ML-r2SCAN+rVV10 gives C13H19NO4S [#11] an estimated E_gap of 3.7 eV.
ML-r2SCAN predicts that Ba7Ga14Mo4O25 [#141] has an estimated E_gap of 0.6 eV.
ML-r2SCAN gives FePtCuSn [F-43m] an estimated E_gap of 0.0 eV.
ML-r2SCAN+rVV10 predicts that Mg4N2S [#63] has an estimated E_gap of 2.1 eV.